A fitted model's guesses (not first-principles results).

Task: estimate the ML-HSE06 result for CsTlP2S6 (Pmmn, No. 59).
Answer: predicted E_gap 3.08 eV

Task: estimate the ML-HSE06 result for SrCaHf2O6 (R3).
Answer: predicted E_gap 6.21 eV

Q: What does ML-HSE06 give for Cs6Rb6SrCaCl16 (R-3)?
A: The predicted E_gap is 6.27 eV.

Q: What does ML-DD-r2SCANH with spin-orbit coupling give for Ra3TiO5 (R3c, No. 161)?
A: The predicted E_gap is 5.19 eV.